Within ML-r2SCAN meta-GGA, hexagonal WRu$_4$Ag (P6$_3$/mmc, #194) is found to have a light transmittance τ$_v$ of a 10 nm layer of 10 %.
monoclinic ZrZn$_4$Cr (C2/m, #12) was studied in ML-r2SCAN meta-GGA, where its light transmittance τ$_v$ of a 10 nm layer equals 18 %.
Within ML-r2SCAN meta-GGA, cubic MgWCrMn (F-43m, #216) is found to have a light transmittance τ$_v$ of a 10 nm layer of 14 %.
cubic BaMgPt$_4$ (F-43m, #216) was studied in ML-r2SCAN meta-GGA, where its light transmittance τ$_v$ of a 10 nm layer equals 25 %.
tetragonal ScFeAl$_2$ (P4/mmm, #123) was studied in ML-r2SCAN meta-GGA, where its light transmittance τ$_v$ of a 10 nm layer equals 26 %.
orthorhombic Zr$_4$Ge$_2$Bi (Cmce, #64) was studied in ML-r2SCAN meta-GGA, where its light transmittance τ$_v$ of a 10 nm layer equals 29 %.
monoclinic Li$_3$Al$_2$Ga$_3$Ni$_3$ (P2$_1$, #4) was studied in ML-r2SCAN meta-GGA, where its light transmittance τ$_v$ of a 10 nm layer equals 26 %.
monoclinic In$_2$Si$_2$Zn (C2/m, #12) was studied in ML-r2SCAN meta-GGA, where its light transmittance τ$_v$ of a 10 nm layer equals 14 %.